# Estimates from a network trained on simulations for real and hypothetical materials

compound  space group  method  result
Sr2TeSe  I-42d, #122  ML-r²SCAN  estimated dE_g/d ln V 0.09 eV
Gd3Co2Sn  P-3m1  ML-r²SCAN  shear wave velocity 2.14 km s⁻¹